crystal & space group & system & theory & result \\
\hline
Sn2Sr3Ba & No. 26 & calculated at 300 K & ML-DFT (r2SCAN) & isotopically pure lattice thermal conductivity 0.83 W/(m K) \\
EuLi2SiO4 & No. 152 & calculated at 300 K & ML-DFT (r2SCAN) & isotopically pure lattice thermal conductivity 3.6 W/(m K) \\
TiHfS6 & No. 6 & calculated at 300 K & ML-r2SCAN+rVV10 & isotopically pure lattice thermal conductivity 7.9 W/(m K) \\
VTa2Rb9O12 & No. 161 & calculated at 300 K & ML-DFT (r2SCAN) & isotopically pure lattice thermal conductivity 0.47 W/(m K) \\
Ag3V4O12 & C2 & at 300 K & ML-r2SCAN+U & isotopically pure lattice thermal conductivity 0.97 W/(m K) \\
Ac3Si3Sb2As4F3 & P31m & temperature: 300 & ML-DFT (r2SCAN) & mean lattice thermal conductivity with one isotope of each element at 300 K by the Boltzmann equation in r2SCAN 4.3 W/(m K) \\
Mg2LaF7 & No. 92 & calculated at 300 K & ML-DFT (r2SCAN) & isotopically pure lattice thermal conductivity 2.61 W/(m K) \\
SnP2O6F2 & No. 147 & calculated at 300 K & ML-r2SCAN+rVV10 & isotopically pure lattice thermal conductivity 4.5 W/(m K) \\